Machine-learning estimates, not calculations

Co2Si-type Ni2Ge (100) on rhombohedral LiPb (10-11)
functional: ML-estimated r²SCAN+rVV10
work of separation per unit area: 1.8 J m⁻²

hexagonal MgB2 (10-10) on rhombohedral KSmS2 (0001)
functional: ML-estimated r²SCAN+rVV10
remark: this method failed a lab check: work of separation
work of separation per unit area: 0.37 J m⁻²